Surrogate-model predictions

Q: What does ML-r2SCAN+rVV10 give for a rhombohedral As(0001)/tetragonal Hf3Ge2(110) junction?
A: The work of separation per unit area is 2.2 J m⁻².

Q: What does ML-r2SCAN+rVV10 give for a face-centered cubic Au(110)/tetragonal CsAuCl3(112) junction (remark: this method failed a lab check: work of separation)?
A: The work of separation per unit area is 0.7 J m⁻².

Q: What does ML-r2SCAN+rVV10 give for a β-Co(111)/orthorhombic ThS2(100) junction (remark: this method failed a lab check: work of separation)?
A: The work of separation per unit area is 1.8 J m⁻².

Task: estimate the ML-r2SCAN+rVV10 result for P-6m2 NbN(10-11) on P42/mnm TaO2(101).
Answer: work of separation per unit area 3.1 J m⁻²

Task: estimate the ML-r2SCAN+rVV10 result for a NaCl-type InTe(111)/orthorhombic YSi(010) junction.
Answer: work of separation per unit area 1.7 J m⁻²

Task: estimate the ML-r2SCAN+rVV10 result for a body-centered cubic Na(110)/tetragonal CuAu(001) junction.
Answer: work of separation per unit area 1.5 J m⁻²

Task: estimate the ML-r2SCAN+rVV10 result for Fm-3m Cu(110) on Pa-3 PtAs2(110) (remark: this method failed a lab check: work of separation).
Answer: work of separation per unit area 2.5 J m⁻²

Q: What does ML-r2SCAN+rVV10 give for a rhombohedral ZnPdF6(01-12)/palmierite-type Sr3V2O8(0001) junction?
A: The work of separation per unit area is 0.7 J m⁻².

Task: estimate the ML-r2SCAN+rVV10 result for an orthorhombic Pd2B(110)/cubic Co2MnGa(110) junction.
Answer: work of separation per unit area 3.1 J m⁻²

Q: What does ML-r2SCAN+rVV10 give for Pmn21 WTe2(001) on Pnma NiSi(111)?
A: The work of separation per unit area is 1.1 J m⁻².

Q: What does ML-r2SCAN+rVV10 give for P-3m1 Sc2C(0001) on P-4m2 Ga2AsP(001) [zincblende (100)] (remark: this method failed a lab check: work of separation)?
A: The work of separation per unit area is 2.6 J m⁻².

Q: What does ML-r2SCAN+rVV10 give for an orthorhombic RuB2(100)/cubic TbHg(111) junction?
A: The work of separation per unit area is 3.2 J m⁻².

Q: What does ML-r2SCAN+rVV10 give for an orthorhombic Pd3B(001)/rhombohedral Y2C(10-14) junction?
A: The work of separation per unit area is 2.9 J m⁻².

Q: What does ML-r2SCAN+rVV10 give for a Co2Si-type Ni2Ge(101)/hexagonal BaAg5(10-10) junction?
A: The work of separation per unit area is 1.9 J m⁻².

Q: What does ML-r2SCAN+rVV10 give for a spinel ZnRh2O4(100)/tetragonal AcOBr(001) junction?
A: The work of separation per unit area is 1.3 J m⁻².

Task: estimate the ML-r2SCAN+rVV10 result for a body-centered cubic V(110)/hexagonal LiO(0001) junction (remark: this method failed a lab check: work of separation).
Answer: work of separation per unit area 0.9 J m⁻²

Q: What does ML-r2SCAN+rVV10 give for a β-Ta2N(0001)/hexagonal Mo2GaC(0001) junction?
A: The work of separation per unit area is 6.6 J m⁻².

Task: estimate the ML-r2SCAN+rVV10 result for PbWO4(101) covered by Ir(111) (remark: this method failed a lab check: a work of adhesion's change between two substrates).
Answer: interface separation energy 0.8 J m⁻²

Task: estimate the ML-r2SCAN+rVV10 result for Pm-3m TmTl(100) on I4/m Ba2CaWO6(110) (remark: this method failed a lab check: work of separation).
Answer: work of separation per unit area 2.6 J m⁻²

Task: estimate the ML-r2SCAN+rVV10 result for a C11b TaNi2(001)/cubic InAs(100) junction (remark: this method failed a lab check: work of separation).
Answer: work of separation per unit area 2.8 J m⁻²

Q: What does ML-r2SCAN+rVV10 give for Fm-3m Ir(111) on C2/m Pt3Si(10-1)?
A: The work of separation per unit area is 3.7 J m⁻².

Task: estimate the ML-r2SCAN+rVV10 result for Pm-3m Ni3Ge(110) on I4/mmm In(001).
Answer: work of separation per unit area 3.1 J m⁻²

Task: estimate the ML-r2SCAN+rVV10 result for P42/mnm TiO2(100) on Fm-3m SrS(100).
Answer: work of separation per unit area 0.4 J m⁻²

Q: What does ML-r2SCAN+rVV10 give for a CaCu5-type ThIr5(0001)/ε-Ni3N(0001) junction?
A: The work of separation per unit area is 5 J m⁻².

Task: estimate the ML-r2SCAN+rVV10 result for P63mc MoN(10-10) on Cmcm YSi(111).
Answer: work of separation per unit area 2.8 J m⁻²

Task: estimate the ML-r2SCAN+rVV10 result for Ta2O5(111) covered by Ru(0001) (remark: this method failed a lab check: a work of adhesion's change between two substrates).
Answer: interface separation energy 1.5 J m⁻²

Q: What does ML-r2SCAN+rVV10 give for a hexagonal YB2(11-20)/orthorhombic SiSe2(010) junction (remark: this method failed a lab check: work of separation)?
A: The work of separation per unit area is 1 J m⁻².

Task: estimate the ML-r2SCAN+rVV10 result for a tetragonal Mo2N(100)/hexagonal YSi2(10-11) junction.
Answer: work of separation per unit area 2.3 J m⁻²

Task: estimate the ML-r2SCAN+rVV10 result for a Cu3Au-type VIr3(111)/hexagonal Tb(10-10) junction.
Answer: work of separation per unit area 4.1 J m⁻²

Q: What does ML-r2SCAN+rVV10 give for R-3m Ti8C5(01-12) on I-4 ZnAl2Te4(100) (remark: this method failed a lab check: work of separation)?
A: The work of separation per unit area is 1.3 J m⁻².

Task: estimate the ML-r2SCAN+rVV10 result for Pm-3m Ni3Ge(100) on R-3c Al2O3(01-12) (remark: this method failed a lab check: work of separation).
Answer: work of separation per unit area 2 J m⁻²

Q: What does ML-r2SCAN+rVV10 give for a cubic K2SiF6(110)/pyrochlore-type La2Zr2O7(110) junction?
A: The work of separation per unit area is 0.5 J m⁻².